Surrogate-model predictions

With estimated r2SCAN+rVV10, we obtain for a Cu(110)/BeSe(100) junction (remark: this method failed a lab check: work of separation) an ideal work of separation of 1.6 J/m^2.

With estimated r2SCAN+rVV10, we obtain for a BaAg$_2$(011)/ScAl$_3$(111) junction an ideal work of separation of 1.5 J/m^2.

Calculations on a LaCuO$_3$(11-20)/BiTi$_8$O$_7$(010) junction with estimated r2SCAN+rVV10 yield an ideal work of separation of 3.6 J/m^2.

With estimated r2SCAN+rVV10, we obtain for a TiAl$_3$(101)/Cu$_2$SnTe$_3$(121) junction an ideal work of separation of 2.2 J/m^2.

With estimated r2SCAN+rVV10, we obtain for P-3m1 Sb2Te(0001) on Pbam Y4C5(010) an ideal work of separation of 1.9 J/m^2.

With estimated r2SCAN+rVV10, we obtain for a Bi(01-12)/GdNbO$_4$(110) junction (remark: this method failed a lab check: work of separation) an ideal work of separation of 0.4 J/m^2.

With estimated r2SCAN+rVV10, we obtain for Pm-3m TbHg(100) on F-43m AlAs(100) (remark: this method failed a lab check: work of separation) an ideal work of separation of 2.7 J/m^2.

With estimated r2SCAN+rVV10, we obtain for a Ni$_3$P(110)/PtSb(10-11) junction an ideal work of separation of 2.3 J/m^2.

Calculations on Ir(001) on top of C-terminated Ti$_3$AlC(111) with estimated r2SCAN+rVV10 (remark: this method has passed no lab check, and failed one on pairs that react) yield an ideal work of separation of 5.7 J/m^2.

With estimated r2SCAN+rVV10, we obtain for P-62m Pd2Si(10-10) on Fm-3m Pt(110) an ideal work of separation of 4 J/m^2.

With estimated r2SCAN+rVV10, we obtain for a ScAuSn(100)/TaRuSb(100) junction an ideal work of separation of 3.7 J/m^2.

With estimated r2SCAN+rVV10, we obtain for Fm-3m Ca(111) on Pm-3m TmAu(110) an ideal work of separation of 1.5 J/m^2.

Calculations on P3121 GaPO4(0001) on Pnma PbBr2(001) with estimated r2SCAN+rVV10 yield an ideal work of separation of 1.1 J/m^2.

Calculations on P42/mnm TaO2(100) on R-3m Sr2NBr(10-14) with estimated r2SCAN+rVV10 (remark: this method failed a lab check: work of separation) yield an ideal work of separation of 0.6 J/m^2.

Calculations on a V$_2$B$_3$(010)/rhombohedral BaTiO$_3$(11-20) junction with estimated r2SCAN+rVV10 (remark: this method failed a lab check: work of separation) yield an ideal work of separation of 1.9 J/m^2.

With estimated r2SCAN+rVV10, we obtain for a TbZn(110)/Na$_2$Te(110) junction (remark: this method failed a lab check: work of separation) an ideal work of separation of 1 J/m^2.

Calculations on P4/nmm ZrSiSe(001) on I23 Bi12GeO20(100) with estimated r2SCAN+rVV10 (remark: this method failed a lab check: work of separation) yield an ideal work of separation of 0.4 J/m^2.

Calculations on a RuO$_2$(101)/ScB$_{12}$(111) junction with estimated r2SCAN+rVV10 yield an ideal work of separation of 4.1 J/m^2.

Calculations on R-3m RbLuS2(10-14) on P4mm PbTiO3(210) with estimated r2SCAN+rVV10 yield an ideal work of separation of 1.5 J/m^2.

Calculations on a PrCd(100)/Cr$_5$B$_3$(112) junction with estimated r2SCAN+rVV10 yield an ideal work of separation of 3.6 J/m^2.

With estimated r2SCAN+rVV10, we obtain for a Rb$_2$O(111)/RbHoS$_2$(0001) junction an ideal work of separation of 0.6 J/m^2.

With estimated r2SCAN+rVV10, we obtain for Pm-3m TmIn3(100) on Fm-3m Ir2P(100) an ideal work of separation of 4 J/m^2.

With estimated r2SCAN+rVV10, we obtain for a Ti$_2$N(210)/Re(10-10) junction an ideal work of separation of 5 J/m^2.

With estimated r2SCAN+rVV10, we obtain for P4/mbm Hf3Si2(110) on P6/mmm BaAg5(11-21) an ideal work of separation of 2.5 J/m^2.

With estimated r2SCAN+rVV10, we obtain for a Re(10-10)/TiIr$_3$(111) junction an ideal work of separation of 5.3 J/m^2.

Calculations on I-4 Cu2ZnGeTe4(001) on C2/c BiVO4(010) with estimated r2SCAN+rVV10 yield an ideal work of separation of 0.5 J/m^2.

With estimated r2SCAN+rVV10, we obtain for a Fe(110)/Pb(110) junction an ideal work of separation of 2.1 J/m^2.

With estimated r2SCAN+rVV10, we obtain for a Sb$_2$Te(0001)/NbRu(110) junction an ideal work of separation of 2.1 J/m^2.

With estimated r2SCAN+rVV10, we obtain for Tl(0001) on top of WO$_3$(001) (remark: this method failed a lab check: a work of adhesion's change between two substrates) an ideal work of separation of 0.7 J/m^2.

Calculations on Pm-3m LuPd(100) on I4/mmm Ba3In2O6(001) with estimated r2SCAN+rVV10 (remark: this method failed a lab check: work of separation) yield an ideal work of separation of 1.8 J/m^2.

With estimated r2SCAN+rVV10, we obtain for NiAl(110) on top of Mo-terminated SrMoO$_3$(001) (remark: this method has passed no lab check, and failed one on pairs that react) an ideal work of separation of 1.9 J/m^2.

With estimated r2SCAN+rVV10, we obtain for an AgGaSe$_2$(110)/AgAlSe$_2$(110) junction an ideal work of separation of 0.9 J/m^2.